Estimated by a model fitted to DFT

crystal, method, remark, work of separation (WoS) [J/m2]
I4/mmm TiH2(112) on Pnma SrTa2O6(100), ML-estimated r²SCAN+rVV10, this method failed a lab check: work of separation, 1.45
WSi2(001) grown on HfO2(010) [Pbca], ML-estimated r²SCAN+rVV10, this method failed a lab check: work of separation, 2.11
ThS2(001) grown on RuGa2(010), ML-estimated r²SCAN+rVV10, -, 1.32
WC(10-10) grown on Ti5Se4(100), ML-estimated r²SCAN+rVV10, -, 1.31
SrPd2(100) grown on ZnAl2Se4(001), ML-estimated r²SCAN+rVV10, this method failed a lab check: work of separation, 2.07
Hf2Si(211) grown on rhombohedral MoS2(0001), ML-estimated r²SCAN+rVV10, this method failed a lab check: work of separation, 1.17
MoB2(01-12) grown on Mg(0001), ML-estimated r²SCAN+rVV10, -, 2.64
PtSe2(0001) grown on MoP(10-11), ML-estimated r²SCAN+rVV10, -, 1.33
Pmc21 AlGaN2(010) [wurtzite (10-10)] on C2/c BiVO4(11-1), ML-estimated r²SCAN+rVV10, -, 1.07
V3S(101) grown on PrCd(111), ML-estimated r²SCAN+rVV10, -, 2.53
LaH2(111) grown on Pt2Si(112), ML-estimated r²SCAN+rVV10, -, 2.62
VIr3(111) grown on SrPd2(111), ML-estimated r²SCAN+rVV10, -, 2.92